Output of a DFT surrogate for known or invented materials (not first-principles results)

crystalline Zr₃WC₄ on an a-ZrO₂ substrate | ML-r2SCAN (remark: a learned potential made the glass) | ideal work of separation with unrelaxed surfaces: 2.01 J m-2
amorphous SiO2/HfO2 with an oxide layer of 75% V and 25% La | ML-r2SCAN (remark: a learned potential made the glass; this method failed a lab check; the HfO2 is largely crystalline) | ΔV_T: -0.323 V
1L-MoS₂/Cu₃Au (111) | ML-r²SCAN+rVV10 with HSE06 band edges (remark: this method failed a lab check) | n-type Schottky barrier height: 0.50 eV
FeY₇Br₁₂ (space group R-3), neutral bromine monovacancy, Br-rich chemical potentials | ML-r²SCAN+rVV10 | ΔE_f: 3.86 eV
(B₂O₃)₀.₇₄(Y₂O₃)₀.₂₆ glass | ML-r²SCAN with HSE06's shift (remark: a learned potential made the glass; this method failed a lab check) | estimated optical band gap (Tauc): 6.78 eV
In2Sb4Te8Pb3O4 (space group P1), temperature: 300 | ML-r²SCAN+rVV10 | κ_L (avg., isotopically pure, 300 K, r2SCAN-BTE): 0.62 W m⁻¹ K⁻¹
Zn₂CdMgTe₄ (space group Ibam) | ML-r²SCAN+rVV10 (remark: without LO-TO splitting) | highest phonon wavenumber at q = 0 (without LO–TO splitting): 269 1/cm
GaCo₂GeSb (space group P3m1), (01-14)-oriented surface | ML-r2SCAN | surface energy per unit area: 0.93 J m-2
orthorhombic Co₂Si (100) contact on tetragonal HgCdTe₂ (001) [zincblende (100)] | ML-r²SCAN+rVV10 with HSE06 band edges (remark: this method failed a lab check) | n-type Schottky barrier height: -0.25 eV
HfRu contact on InAlAs₂ (001) | ML-r²SCAN with HSE06 band edges (remark: this method failed a lab check) | n-type Schottky barrier height: 0.54 eV
In0.5625Ga0.4375P/In0.5625Al0.4375P on GaAs(001) | ML-HSE06 + spin-orbit coupling (remark: this method failed a lab check) | conduction band offset ΔE_c (positive if lower in the first layer): 0.11 eV
LaMg₂AgSe₄ (space group I-42m) | ML-r²SCAN+rVV10 | G: 15.6 GPa
amorphous As20Si24Te56 | an ML model of a learned potential | mass density: 4.55 g cm⁻³
RuPd on an a-HfSiO₄ substrate | ML-r2SCAN (remark: a learned potential made the glass; this method failed a lab check) | metal gate effective work function: 4.87 eV
Mg3Si2Ag10Ge3Se18 (space group Cm), Ge on Se's site | ML-r²SCAN with HSE06 band edges (remark: further charges may be stable) | trap level E_t − E_v (−/0): 0.95 eV
Rh₂TaYO₇ (space group Pnna), neutral rhodium monovacancy, Rh-rich chemical potentials | ML-r2SCAN | ΔE_f: 2.35 eV
NiAsSe (space group P4/nmm) | ML-HSE06 | estimated E_gap: 0.00 eV
RuZn₂Cl₆ (space group C2/m) | ML-r²SCAN+rVV10 | ΔH_f: -1.12 eV/atom
Cu₃Mg₂La₃ (space group P6₃/mcm) | ML-r2SCAN | plasma energy: 2.57 eV
NbHf₂Ba₃KO₁₀ (space group Amm2) | ML-r2SCAN | CBM effective mass: 0.78 mₑ
Hf2ZrIr3 (space group P-3m1) | ML-r2SCAN | G: 46.7 GPa
HgAg₂SiO₄ (space group I-42m), one silver and one mercury atom with their lattice sites swapped, charge: 0 | ML-r²SCAN+rVV10 | site-exchange energy for two neighboring atoms: 0.43 eV
(Nb₂O₅)₀.₃₄₂(HfO₂)₀.₆₅₈ glass | ML-r2SCAN (remark: a learned potential made the glass) | static dielectric constant: 20.3
As₄₃Sb₁₁Te₂₅Se₂₁ glass | ML-r²SCAN with HSE06's shift (remark: a learned potential made the glass; this method failed a lab check) | estimated optical band gap (Tauc): 0.88 eV
AgIrRb₂H₆ (space group P-3m1), (0001)-oriented surface | ML-r2SCAN | valence band maximum below the vacuum level: 3.76 eV
Ni₂Hf₃O₈ (space group Cmce), (100)-oriented surface | ML-r²SCAN+rVV10 | valence band maximum below the vacuum level: 6.14 eV
Be₂CuBS₄ (space group I-42m), (001)-oriented surface | ML-r²SCAN+rVV10 | surface energy per unit area: 1.07 J m-2
bcc Mo (110)/cubic BaZrO₃ (100) interface | ML-r²SCAN+rVV10 (remark: this method failed a lab check) | ideal work of separation (W_sep): 1.74 J m-2
body-centered tetragonal In (110)/hexagonal Hf₂S (0001) interface | ML-r²SCAN+rVV10 (remark: this method failed a lab check) | ideal work of separation (W_sep): 2.84 J m-2
AgZn3GaS5 (space group R-3) | ML-r2SCAN (remark: without LO-TO splitting) | highest phonon wavenumber at q = 0 (without LO–TO splitting): 381 1/cm
junction between β-(Al₀.₂₅Ga₀.₇₅)₂O₃ and β-(Al₀.₇₅In₀.₂₅)₂O₃, coherently strained to (010)-oriented β-In₀.₂₅Ga₁.₇₅O₃ | an ML model of a dielectric-dependent hybrid + spin-orbit coupling (remark: this method failed a lab check) | conduction band offset ΔE_c (positive if lower in the first layer): 0.40 eV
Sr2Au3Al (space group Fmmm) | ML-r2SCAN | ΔH_f: -0.72 eV/atom